Surrogate-model predictions

formula & system & functional & remark & result \\
\hline
monoclinic HfO2 & nearest-neighbor pair of S substituting for O and P at a Hf site & ML-predicted HSE06 & - & binding energy (positive if they attract) (Fermi level at the host's own trapped hole's level) 0.14 eV \\
4H-SiC & complex of the Sc-on-Si substitution and the Zr_C substitutional defect at nearest-neighbour separation & ML-estimated HSE06 & shallow levels aren't counted & ε(+3/+2) measured down from the conduction band edge 2.9 eV \\